orthorhombic NiScGaO4 (space group No. 74) (300 K) was studied in ML-r2SCAN+U, where its heat-capacity-weighted anharmonic linewidth-to-frequency ratio in percent equals 1.12.